Q: What does ML-r2SCAN meta-GGA give for the FeNi(100) surface (P4/mmm, No. 123)?
A: The ΔE_H* (r2SCAN) is -0.6 eV.

Task: estimate the ML-r2SCAN with HSE06's shift result for glassy Se-As-Zn (32 at.% As and 30 at.% Zn, balance Se) (remark: a learned potential made the glass; this method failed a lab check).
Answer: predicted E$_{g}$ (Tauc) 1.5 eV

Q: What does ML-DFT (PBEsol) give for the Li$_{3}$ThPd$_{2}$(001) surface (C2/m, No. 12)?
A: The E$_{surf}$ is 0.6 J m-2.

Task: estimate the ML-HSE06 hybrid DFT result for Cs$_{2}$TlAs$_{2}$PF$_{18}$ (P$\bar{1}$, No. 2).
Answer: predicted band-gap energy 6.5 eV

Task: estimate the ML-r2SCAN+rVV10 with HSE06 band edges result for L21 Co$_{2}$MnAl (111) on orthorhombic Si$_{2}$N$_{2}$O (110), fit 2 (remark: this method failed a lab check).
Answer: Schottky barrier height for electrons 3.8 eV

Q: What does ML-r2SCAN+rVV10 give for glassy Hf-Zr-Lu-O (cation ratio Hf:Zr:Lu = 51:32:17) (remark: a learned potential made the glass)?
A: The elastic modulus is 140 GPa.

Task: estimate the ML-r2SCAN+rVV10 result for MgF$_{2}$ (100) covered by Na (110) (remark: this method failed a lab check).
Answer: interfacial cleavage energy 0.3 J m-2

Q: What does ML-r2SCAN+rVV10 with HSE06 band edges give for the trigonal CuScS$_{2}$ (11$\bar{2}$0)/hexagonal BeO (0001)A interface?
A: The band offset VBM(CuScS$_{2}$) − VBM(BeO) is 3.9 eV.

Task: estimate the ML-r2SCAN meta-GGA result for a V$_{3}$Hf gate electrode on amorphous HfO$_{2}$ (remark: a learned potential made the glass; this method failed a lab check).
Answer: metal gate effective work function 3.6 eV

Q: What does ML-r2SCAN meta-GGA give for the Sc$_{6}$Cd$_{3}$GaCo$_{8}$Pt$_{4}$(100) surface (P$\bar{1}$, No. 2)?
A: The E$_{surf}$ is 1.5 J m-2.

Task: estimate the ML model of a dielectric-dependent hybrid + SOC result for AgNbO3/KTaO3 on BaHf0.5Sn0.5O3(001) (remark: this method failed a lab check).
Answer: band offset VBM(AgNbO$_{3}$) − VBM(KTaO$_{3}$) 0.6 eV

Q: What does ML-r2SCAN meta-GGA give for LaSi2Mn9 (R-3m)?
A: The compression modulus is 70 GPa.

Task: estimate the ML model of a dielectric-dependent hybrid + SOC result for the Sr$_{0.5}$Pb$_{0.5}$HfO$_{3}$/LaAl$_{0.25}$Y$_{0.75}$O$_{3}$ heterojunction grown on SrTiO$_{3}$(001) (remark: this method failed a lab check).
Answer: band offset VBM(Sr$_{0.5}$Pb$_{0.5}$HfO$_{3}$) − VBM(LaAl$_{0.25}$Y$_{0.75}$O$_{3}$) 0.8 eV

Q: What does ML-r2SCAN with HSE06 band edges give for N_O in ZnBaTe₂O₇ (Ama2) (remark: further charges may be stable)?
A: The (0/1-) level relative to the valence band maximum is 1.9 eV.

Task: estimate the ML-r2SCAN with HSE06 band edges result for Tl on S's site in TlLaSiS4 (P21) (in the growth that favours it most) (remark: further charges may be stable).
Answer: formation energy ΔE$_{f}$ with the Fermi level at the center of the bandgap 1.7 eV

Task: estimate the ML-HSE06 hybrid DFT result for Mg$_{4}$MnS$_{5}$ (C2/m, No. 12).
Answer: ε$_{∞}$ 5.3

Task: estimate the ML-r2SCAN with HSE06 band edges result for a Zr$_{2}$Pd/α-Ga$_{2}$O$_{3}$ (0001) stack (remark: this method failed a lab check).
Answer: Schottky barrier height for electrons 0.0 eV

Task: estimate the ML-r2SCAN meta-GGA result for Ta5As4 on Ge(001).
Answer: interface energy 1.1 J m-2

Task: estimate the ML-r2SCAN+rVV10 result for a film of hexagonal Pd$_{2}$Si (10$\bar{1}$0) on hexagonal ZnO (0001)A (remark: this method failed a lab check).
Answer: work of separation (WoS) 2.5 J m-2

Q: What does ML-r2SCAN meta-GGA give for glassy Ge-S-Te-Si (29 at.% S, 19 at.% Te and 9 at.% Si, balance Ge) (remark: a learned potential made the glass)?
A: The DC dielectric constant is 19.

Task: estimate the ML-r2SCAN with hybrid band edges result for the amorphous Al$_{2}$Si$_{2}$O$_{7}$–Si$_{3}$Ge interface (remark: a learned potential made the glass; this method failed a lab check).
Answer: CBO (Al$_{2}$Si$_{2}$O$_{7}$ relative to Si$_{3}$Ge) 2.7 eV

Task: estimate the ML-r2SCAN meta-GGA result for the Tl$_{2}$ZrI$_{6}$(10$\bar{1}$4) surface (R$\bar{3}$, No. 148).
Answer: E$_{vac}$ − E$_{VBM}$ 6.3 eV

Q: What does ML-r2SCAN+U and HSE06 give for Cs$_{3}$RbNa$_{8}$Co$_{4}$F$_{24}$ (P4mm, No. 99)?
A: The ε(0) is 7.

Task: estimate the ML-r2SCAN+rVV10 result for a film of tetragonal ZnGa$_{2}$S$_{4}$ (100) on pyrochlore La$_{2}$Sn$_{2}$O$_{7}$ (100) (remark: this method failed a lab check).
Answer: work of separation (WoS) 1.3 J m-2

Task: estimate the ML-r2SCAN meta-GGA result for Pt3Te4 on InAlP2(110).
Answer: interface energy 0.5 J m-2

Q: What does ML-r2SCAN meta-GGA give for Zr$_{6}$RuSb$_{2}$ (P$\bar{6}$2m, No. 189)?
A: The modulus of rigidity is 58 GPa.

Q: What does ML-DD-RSH-CAM give for a H interstitial (H$_\text{i}$) in WMoS$_{4}$ (P$\bar{6}$m2, No. 187) (remark: further charges may be stable)?
A: The (1+/0) level relative to the valence band maximum is 0.9 eV.

Task: estimate the ML-r2SCAN+rVV10 result for the Ge$_{4}$S$_{3}$Se(001) surface (P2/c, No. 13) (from the bulk band edges).
Answer: E$_{vac}$ − E$_{VBM}$ 4.8 eV

Q: What does ML-r2SCAN with HSE06's shift give for glassy Y-W-B-O (cation ratio Y:W:B = 61:22:17) (remark: a learned potential made the glass; this method failed a lab check)?
A: The predicted E$_{g}$ (Tauc) is 4.4 eV.

Task: estimate the ML-r2SCAN meta-GGA result for the TiRhSi(100) surface (Pnma, No. 62).
Answer: work function φ 3.2 eV

Task: estimate the ML-r2SCAN meta-GGA result for Fe14CuZn (Cmmm).
Answer: formation energy from the elements 0.0 eV atom⁻¹

Task: estimate the ML-r2SCAN meta-GGA result for a-SiO$_{2}$/(B,Ge)O$_{x}$/a-HfO$_{2}$ (B:Ge = 75:25 in the interlayer) (remark: a learned potential made the glass; this method failed a lab check; the HfO2 is largely crystalline).
Answer: threshold-voltage change (ΔV$_{TH}$) -0.15 V